Approximate values from a learned model for known or invented materials.

Calculations on V4Co5Sb5 in I-4 with ML-DFT (r2SCAN) yield a heat of formation of -0.22 eV atom⁻¹.